Machine-learning estimates, not calculations

Calculations on Pm-3m TmMg(100) on a Fm-3m ScSe(100) substrate with ML-estimated r2SCAN+rVV10 yield an ideal work of separation of 1.87 J/m².

Calculations on Pnma Ni2Si(001) on Fm-3m Cs2ZrCl6(100) with ML-estimated r2SCAN+rVV10 (remark: this method failed a lab check: work of separation) yield an ideal work of separation of 0.35 J/m².

With ML-estimated r2SCAN+rVV10, we obtain for P6_3/mcm Ti5Si3(10-10) on an Im-3m Cs(110) substrate an ideal work of separation of 0.98 J/m².

Calculations on P6_3/mmc Tm(10-10) on a Fm-3m K2SnCl6(100) substrate with ML-estimated r2SCAN+rVV10 (remark: this method failed a lab check: work of separation) yield an ideal work of separation of 1.38 J/m².

With ML-estimated r2SCAN+rVV10, we obtain for Pm-3m ScPd3(111) on a Pm-3m ThTe(111) substrate an ideal work of separation of 3.23 J/m².

With ML-estimated r2SCAN+rVV10, we obtain for Zr-terminated SrZrO3(101) with an Ir(111) overlayer (remark: this method failed a lab check: a work of adhesion's change between two substrates) an ideal work of separation of 1.48 J/m².

With ML-estimated r2SCAN+rVV10, we obtain for Pm-3n V3Ge(100) on a P4_2/mnm FeF2(001) substrate (remark: this method failed a lab check: work of separation) an ideal work of separation of 2.39 J/m².

Calculations on Pnma CoB(210) on an I4mm BaSrTi2O6(110) [perovskite (100)] substrate with ML-estimated r2SCAN+rVV10 (remark: this method failed a lab check: work of separation) yield an ideal work of separation of 1.57 J/m².

Calculations on Pm-3m ThRh3(100) on a Pa-3 ZnSe2(100) substrate with ML-estimated r2SCAN+rVV10 (remark: this method failed a lab check: work of separation) yield an ideal work of separation of 3.25 J/m².

Calculations on Pnnm CrB4(101) on a Cmcm YGe3(010) substrate with ML-estimated r2SCAN+rVV10 yield an ideal work of separation of 3.09 J/m².

Calculations on P-62m Pd2Ge(11-21) on a Fm-3m Cu(110) substrate with ML-estimated r2SCAN+rVV10 yield an ideal work of separation of 2.8 J/m².

Calculations on Pm-3m Ca3SnO(100) on a F-43m CdTe(100) substrate with ML-estimated r2SCAN+rVV10 yield an ideal work of separation of 0.95 J/m².

Calculations on Pnma SrCO3(001) on P21/m HfS3(001) with ML-estimated r2SCAN+rVV10 yield an ideal work of separation of 0.29 J/m².

With ML-estimated r2SCAN+rVV10, we obtain for P63/mmc Ru2B3(10-10) on Pnnm OsSb2(010) (remark: this method failed a lab check: work of separation) an ideal work of separation of 2.49 J/m².

With ML-estimated r2SCAN+rVV10, we obtain for Pnma CoB(110) on an Immm Li2PdO2(001) substrate (remark: this method failed a lab check: work of separation) an ideal work of separation of 1.67 J/m².

Calculations on P6_3/mmc Re(0001) on a Pbam Y4C5(100) substrate with ML-estimated r2SCAN+rVV10 yield an ideal work of separation of 2.27 J/m².

With ML-estimated r2SCAN+rVV10, we obtain for P2_1/m Ta2Se3(10-1) on a Pm-3m YPt3(110) substrate an ideal work of separation of 1.83 J/m².

With ML-estimated r2SCAN+rVV10, we obtain for Pm-3m ScPt(110) on P-3m1 Tm2O2S(0001) (remark: this method failed a lab check: work of separation) an ideal work of separation of 2.06 J/m².

Calculations on P6/mmm AlB2(0001) on a P6_3/mmc Ti(10-10) substrate with ML-estimated r2SCAN+rVV10 yield an ideal work of separation of 5.94 J/m².

Calculations on P6_3/mmc Pt2B(0001) on a Pnma BaSi2O5(100) substrate with ML-estimated r2SCAN+rVV10 (remark: this method failed a lab check: work of separation) yield an ideal work of separation of 0.45 J/m².

Calculations on Fm-3m Au(110) on P-31c Ti6O(10-10) with ML-estimated r2SCAN+rVV10 yield an ideal work of separation of 4.66 J/m².

With ML-estimated r2SCAN+rVV10, we obtain for anatase-structured TiO2(001) with a Rh(111) overlayer (remark: this method failed a lab check: a work of adhesion's change between two substrates) an ideal work of separation of 1.51 J/m².

With ML-estimated r2SCAN+rVV10, we obtain for Pd(001) on GeO2(110) (rutile structure) (remark: this method failed a lab check: a work of adhesion's change between two substrates) an ideal work of separation of 1.25 J/m².

Calculations on Fd-3m LuRh2(110) on a R-3m B6P(10-11) substrate with ML-estimated r2SCAN+rVV10 (remark: this method failed a lab check: work of separation) yield an ideal work of separation of 4.57 J/m².

With ML-estimated r2SCAN+rVV10, we obtain for P-3m1 Hf2N2S(01-11) on a Cmcm InPO4(010) substrate an ideal work of separation of 1.12 J/m².

With ML-estimated r2SCAN+rVV10, we obtain for I4/mmm MoSi2(110) on a Pm-3m NdHg(100) substrate an ideal work of separation of 2.73 J/m².

With ML-estimated r2SCAN+rVV10, we obtain for Fm-3m Ac(111) on C2/m Gd3BiO3(20-1) (remark: this method failed a lab check: work of separation) an ideal work of separation of 2.11 J/m².

Calculations on Ta-terminated tungsten carbide-structured TaN(0001) with a Pd(001) overlayer with ML-estimated r2SCAN+rVV10 (remark: this method has passed no lab check, and failed one on pairs that react) yield an ideal work of separation of 5.88 J/m².

With ML-estimated r2SCAN+rVV10, we obtain for P4/mbm YB4(100) on a R-3m PdCoO2(01-15) substrate an ideal work of separation of 3.26 J/m².

With ML-estimated r2SCAN+rVV10, we obtain for Fdd2 Y3Ge5(001) on a Fm-3m MgO(100) substrate (remark: this method failed a lab check: work of separation) an ideal work of separation of 0.72 J/m².

With ML-estimated r2SCAN+rVV10, we obtain for Pm-3m NbO(100) on a Fm-3m TbN(100) substrate (remark: this method failed a lab check: work of separation) an ideal work of separation of 2.91 J/m².

With ML-estimated r2SCAN+rVV10, we obtain for Fm-3m Cu(100) on I4/mmm In(110) an ideal work of separation of 2.1 J/m².